Surrogate-model predictions

{"formula": "hexagonal GaN", "case": "nearest-neighbor pair of Ta in place of one Ga atom and N in place of one Ga atom", "xc": "surrogate HSE06", "association energy for N_Ga(-1) + Ta_Ga(0) → N_Ga–Ta_Ga(-1) [eV]": 1.86}
{"formula": "β-Ga2O3", "case": "Cl interstitial beside Mn replacing a Ga atom", "xc": "ML-predicted HSE06", "remark": "shallow levels aren't counted", "(+1/0) level measured from the valence band maximum [eV]": 2.26}